Approximate values from a learned model for materials that may not exist (not calculations):

crystal	symmetry	functional	remark	result
CaMo3N6	No. 182	ML-DFT (r2SCAN)	-	mean imaginary dielectric constant ε₂ due to interband transitions at wavelengths of 800 to 2500 nm 7.8
Ba2GeF6	P-1	ML-DFT (r2SCAN)	-	glass limit of κ_lat 0.615 W/(m K)
interface between Ru (0001) and LiNbO3 (11−20)	-	ML-r2SCAN+rVV10	this method failed a lab check	contact angle 120 °
C11H12N2O2	No. 4	ML-r2SCAN+rVV10 shifted to the HSE06 gap	-	optical anisotropy Δn in the long-wavelength limit 0.231